ML estimates for possibly hypothetical materials:

ML-DFT-r2SCAN gives K$_{18}$Al$_{10}$C$_{72}$ glass (mass density 2.812 g cm⁻³) (remark: a learned potential made the glass) a static k value of 11.8.

ML-DFT-r2SCAN predicts that Ca23ZnHf4O32 (Amm2) has a high-frequency dielectric constant of 3.48.

ML-DFT-r2SCAN gives Hf$_3$CuN$_3$Se$_2$ (R$\bar{3}$m, #166) an effective hole mass of 0.58 m_0.

ML-r²SCAN+rVV10 gives GaMg$_2$AgS$_4$ (I$\bar{4}$2m, #121) a shear elastic modulus of 20.1 GPa.

ML-DFT-HSE06 gives ordered Mg$_{0.5}$Zn$_{0.5}$S (P6$_3$, #173) a high-frequency dielectric constant of 4.40.

ML-DFT-r2SCAN gives VCdAgO$_4$ (Pnma, #62) a ΔH$_f$ of -1.75 eV/atom.

ML-DFT-r2SCAN gives the (001) surface plane of ZnMgTiGe$_2$ (I$\bar{4}$m2, #119) an E$_{vac}$ − E$_F$ of 3.82 eV.

ML-DFT-r2SCAN predicts that Rh$_3$ZnMg$_2$ (Cmmm, #65) has a predicted band gap E$_g$ of 0.00 eV.

ML-DFT-r2SCAN predicts that ZrCuSi (Pnma) (remark: without LO-TO splitting) has a highest-frequency Γ mode without LO–TO splitting of 377 cm^-1.

ML-r²SCAN with HSE06 band edges gives Cr on 6H-SiC(0001) (remark: this method failed a lab check) an n-type Schottky barrier height of 1.14 eV.

ML-DFT-r2SCAN gives Ga$_2$TiLa$_2$Te$_8$ (Pnma, #62) a shear elastic modulus of 19.8 GPa.

ML-RPBE gives the (10$\bar{1}$) surface plane of AuMnSi$_2$ (P2$_1$/m, #11) a DFT-RPBE adsorption energy E$_{ads}$ of H of -0.23 eV.

ML-DFT-r2SCAN predicts that Ru$_3$Zn$_2$Al$_{10}$Zr$_5$ (Pm, #6) has a ΔH$_f$ of -0.57 eV/atom.

ML-r²SCAN+rVV10 predicts that a film of MgTiO$_3$(10$\bar{1}$4) on BiOCl(001) (remark: this method failed a lab check) has a W$_{sep}$ of 0.38 J/m^2.

ML-r²SCAN+rVV10 with HSE06 band edges predicts that a Ti$_5$Se$_4$(100) contact to ScPdSb(110) (remark: this method failed a lab check) has an n-type Schottky barrier height of 0.53 eV.

ML-DFT-r2SCAN predicts that the (210) surface of Ti4Fe4Si7 (I4/mmm) has an E$_{vac}$ − E$_F$ of 4.35 eV.